Rough figures, taken from calculations and perturbed at random

1. zinc-blende GaAs, Cu substituting for Ga paired with Si in place of one Ga atom: approximate HSE06 binding energy (positive if they attract) (Cu_Ga(-2) + Si_Ga(+1) → Cu_Ga–Si_Ga(-1)) 0.35 eV
2. 4H-SiC [P63mc], first-neighbour pair formed by an interstitial C atom and the S-on-C substitution: approximate HSE06 (remark: S_C–C_i(+3) is lower with its parts further apart; the host may rearrange around S_C–C_i(+3)) binding energy at E_F = the valence band's top -2.7 eV
3. Hf0.5Zr0.5O2 in hafnia's polar orthorhombic form, with Hf and Zr in alternate (001) planes, H_i-O_i complex: approximate HSE06 binding energy (positive if they attract) (H_i(+1) + O_i(0) → H_i–O_i(+1)) 0.17 eV
4. monoclinic ZrO2 [P21/c], C_O-C_O pair: approximate HSE06 (remark: a level of C_O–C_O may be missing) complex binding energy for total charge +2 5.81 eV